Output of a DFT surrogate (not simulated directly)

When the Pt7Cu–ZnO(10-10) interface is calculated with ML-r2SCAN with HSE06 band edges (remark: this method failed a lab check), the electron injection barrier is 0.5 eV. When HgC12N2H10Br2 (No. 2) is calculated with ML-r2SCAN+rVV10, the bulk elastic modulus is 14 GPa. We ran ML-r2SCAN+rVV10 on bilayer LaGeCl (remark: this method failed a lab check) and found that its interfacial work of separation is 0.29 J m-2. When Al5 Cu4 Ni1 (No. 123) is calculated with ML-r2SCAN, the Drude plasma frequency is 6.2 eV. We ran ML-r2SCAN on the (0001) surface plane of Mg3 N3 Y1 (No. 148) and found that its valence band maximum below the vacuum level is 3.4 eV. When a film of crystalline Nb3Mo on Al2O3, interfacial oxygen 7 nm⁻² is calculated with ML-r2SCAN (remark: a learned potential made the glass; this method failed a lab check), the EWF is 4.5 eV. We ran ML-r2SCAN+rVV10 on a-HfSiN (atomic ratio Hf:Si:N = 24:29:47, density 2.112 g/cm³) (remark: a learned potential made the glass) and found that its formation energy relative to the pure elements is -1.4 eV/atom. When dilute-limit Rh incorporation in elemental bismuth-II is calculated with ML-r2SCAN+rVV10, the dissolution energy from the elemental solute is 0.7 eV. When the (110) surface plane of Bi1 Sb2 Sn2 (No. 79) is calculated with ML-r2SCAN, the surface energy per unit area is 0.4 J m-2. We ran ML-r2SCAN on ScCd on amorphous HfO2 with 7 O/nm² between them (remark: a learned potential made the glass; this method failed a lab check) and found that its EWF is 3.5 eV. We ran ML-r2SCAN on the (001) surface plane of Al1 Hf4 N1 Sb1 Ta2 (No. 107) and found that its work function is 3.6 eV. We ran ML-r2SCAN on Al3 Ca3 Nb1 O14 Sn2 (No. 150) (remark: without LO-TO splitting) and found that its highest Γ-point phonon frequency is 860 cm⁻¹. We ran ML-r2SCAN+rVV10 on a-Ta–W–La–O (16.4 at.% Ta, 7.8 at.% W, 4.6 at.% La and 71.2 at.% O) (remark: a learned potential made the glass) and found that its formation energy relative to the pure elements is -2.9 eV/atom. We ran ML-PBEsol on Ca1 Co1 Os4 Pt2 Y1 (No. 119) and found that its bulk elastic modulus is 207 GPa. When Pt(111) on YB6(111) (calcium hexaboride structure) is calculated with ML-r2SCAN+rVV10 (remark: this method failed a lab check), the ideal work of separation (W_sep) is 3.4 J m-2. We ran ML-HSE06, on the structure from r2SCAN+U on Ce1 Mn1 O6 Sr2 (No. 12) and found that its clamped-ion dielectric permittivity ε(∞) is 5.0.